Estimates, from a fitted model

# ML-estimated band gap [eV]; ML-estimated bulk modulus [GPa]; ML-estimated Debye temperature Θ_D [K]; ML-estimated thermal conductivity [W/m·K]; ML-estimated maximum zone-centre phonon frequency [cm⁻¹]
B3 Cd4 La1 O10 (Cm) | 3.76, 120, 351, 2.09, 1262
Ge₀.₁₆Sn₀.₈₄Sb₂Te₄ | 0.35, 32, 168, 0.66, 164
Ba1 O10 Sm2 Sn3 (Pnnm) | 4.13, 170, 470, 2.47, 741
Ba1 Cu1 Fe2 I4 O15 | 2.04, 50, 275, 1.49, 846
Al1 Cu1 S4 Sn1 | 1.46, 63, 323, 1.48, 429
YZn3P2.97As0.03 | 0.79, 74, 374, 3.61, 348
Zn₀.₂₈Mg₀.₇₂O | 5.58, 160, 753, 8.5, 570
Cl2 O5 Zn6 | 3.65, 77, 317, 5.0, 644